# Approximate values from a learned model

With ML-r2SCAN, we obtain for amorphous Ta72Sb28 oxynitride with 20% N (remark: a learned potential made the glass) a predicted gap with tail states of 2.62 eV. With ML-r2SCAN on a learned potential's paths, we obtain for F hopping between interstitial positions in Rb2AgSc3F12 (space group R-3m) (ion charge: -1, path: the easiest) a migration barrier of 0.62 eV. Calculations on the Au2Pb/ZnSe(110) metal-semiconductor junction with ML-r2SCAN yield an interface energy of 0.48 J/m². Calculations on the KTaO3/CaHf0.5Ti0.5O3 heterojunction (substrate: CaSnO3(001)) with an ML model of a dielectric-dependent hybrid with spin–orbit coupling (remark: this method failed a lab check) yield an electron barrier from the first layer into the second of 1.01 eV. With ML-r2SCAN+U, we obtain for Ba4NaCrFeF15 (space group P312) a shear modulus of 22.7 GPa. Calculations on La2MgSi3 (space group Fmmm) with ML-PBEsol yield a phonon-limited resistivity at 300 K of 44.6 μΩ cm. With ML-r2SCAN, we obtain for pyrochlore neodymium tin oxide an electronic permittivity of 4.17. With ML-r2SCAN with HSE06 band edges, we obtain for a Cd antisite on the Sr site in SrCdHf2O6 (space group Cmcm) (remark: further charges may be stable) a transition level above valence band (0/-1) of 4.34 eV. With ML-HSE06 with spin–orbit coupling, we obtain for Cd0.4375Mg0.5625S0.5Se0.5/Al0.5625Ga0.4375As0.375Sb0.625 on InP(001) (remark: this method failed a lab check) an electron barrier from the first layer into the second of 0.63 eV. Calculations on a neutral Cr vacancy defect in UCrC2 (space group Pnma) (Cr-rich) with ML-r2SCAN yield a formation energy of 2.38 eV. Calculations on Mg2Al2O5 (space group Ima2) (at 300 K) with ML-r2SCAN yield an isotopically pure lattice thermal conductivity of 10.2 W/(m K). With ML-r2SCAN, we obtain for AuFe3O6 (space group P-1) a mean lattice thermal conductivity with one isotope of each element at 300 K by the Boltzmann equation in r2SCAN of 8.5 W/(m K). Calculations on SrMg2AsN (space group P4/mmm) with ML-r2SCAN yield a shear modulus of 60 GPa. Calculations on the (001) surface of Na3GaS3 (space group P21/c) with ML-r2SCAN yield a surface energy of 0.30 J/m². Calculations on the NiB/GaP(100) metal-semiconductor junction with ML-r2SCAN with HSE06 band edges (remark: this method failed a lab check) yield an electron barrier of 1.22 eV. Calculations on Fm-3m SrCl2(110) on Fm-3m ScN(100) with ML-r2SCAN+rVV10 (remark: this method failed a lab check) yield a work of separation of 0.43 J/m².